# Values estimated by a neural network for real and hypothetical materials

ML-r2SCAN meta-GGA run on PaBiO4 in Cmmm, no. 65 finished: density-of-states mass of conduction electrons = 3 m0
ML-r²SCAN+rVV10 run on RbTlPdBr4 in Pmmm, no. 47 finished: density-of-states mass of conduction electrons = 1.2 m0
ML-r²SCAN+rVV10 run on C14H14Mn in Cc, no. 9 finished: density-of-states mass of conduction electrons = 7 m0
ML-r²SCAN+rVV10 run on C20H24F6Sm6O2Si in P-1 finished: density-of-states mass of conduction electrons = 5 m0
ML-r2SCAN meta-GGA run on Cs2Sc2Sb2O7 in P-3m1, no. 164 finished: density-of-states mass of conduction electrons = 1.5 m0
ML-r2SCAN meta-GGA run on Tl2HfF6 in P-3m1 finished: density-of-states mass of conduction electrons = 1.0 m0
ML-r2SCAN meta-GGA run on LaSiF7 in P2_1/c, no. 14 finished: density-of-states mass of conduction electrons = 45 m0
ML-r2SCAN meta-GGA run on AgCrHfS4 in P2/m finished: density-of-states mass of conduction electrons = 1.9 m0